According to ML-r2SCAN meta-GGA, CaLaGe₂ in Pmc2₁ has a highest plasma frequency ωp in any direction of 3.56 eV.
At the ML-r2SCAN meta-GGA level, Sr2Ag4InAs3 in P-4m2 shows a highest plasma frequency ωp in any direction of 4.01 eV.
At the ML-r2SCAN meta-GGA level, N2IrGe2 in C2/m shows a highest plasma frequency ωp in any direction of 4.13 eV.
According to ML-r2SCAN meta-GGA, Ba₅Ga₅Sn in P2/c has a highest plasma frequency ωp in any direction of 2.20 eV.
At the ML-r2SCAN meta-GGA level, Y₈ZrSn₄Ru₂ in I4/mmm shows a highest plasma frequency ωp in any direction of 2.54 eV.
At the ML-r2SCAN+rVV10 level, Sr₂Ga₃Bi₂ in C2/m shows a highest plasma frequency ωp in any direction of 4.48 eV.
According to ML-r2SCAN meta-GGA, TaIrRh₆ in P4/mmm has a highest plasma frequency ωp in any direction of 6.02 eV.
At the ML-r2SCAN meta-GGA level, Ca₃Y₂Te₂SeS₂ in I4mm shows a highest plasma frequency ωp in any direction of 3.66 eV.
At the ML-r2SCAN meta-GGA level, Cu₂In₇Ga₂ in C2/m shows a highest plasma frequency ωp in any direction of 6.98 eV.
At the ML-r2SCAN meta-GGA level, Mg₃PdGa₁₂ in P4/mmm shows a highest plasma frequency ωp in any direction of 8.08 eV.
At the ML-r2SCAN meta-GGA level, Co₂Ga in I4₁/amd shows a highest plasma frequency ωp in any direction of 5.36 eV.
At the ML-r2SCAN meta-GGA level, La₂Pt₇Zr₁₂ in P6̄ shows a highest plasma frequency ωp in any direction of 3.11 eV.
According to ML-r2SCAN meta-GGA, LiY₂MgAlIn₂ in Cmmm has a highest plasma frequency ωp in any direction of 3.43 eV.
At the ML-r2SCAN meta-GGA level, Ba₂₄Na₂₄Y₃Pa in Cmmm shows a highest plasma frequency ωp in any direction of 1.35 eV.
At the ML-r2SCAN meta-GGA level, Ba4Al4Ag12PtAu3 in Cmcm shows a highest plasma frequency ωp in any direction of 3.77 eV.
At the ML-r2SCAN meta-GGA level, Ca₂CuGe₂ in C2/m shows a highest plasma frequency ωp in any direction of 3.87 eV.